Estimated by a model fitted to DFT

Formula, Symmetry, System, Theory, Remark, Ε(+1/0) referenced to the valence band edge [eV]
3C-SiC, F-43m, one Cl atom in place of a host C atom and the Ni interstitial side by side, estimated HSE06, shallow levels aren't counted, 2.21